Predictions of a model fitted to DFT for materials that may not exist:

ML-r2SCAN run on Rb3Sr2As2IrO12 [Pn-3m] finished: total (electronic + ionic) dielectric constant = 20.3
ML-r²SCAN+U and HSE06 run on CaMn14AlPbF39 [Pnma] finished: total (electronic + ionic) dielectric constant = 9.8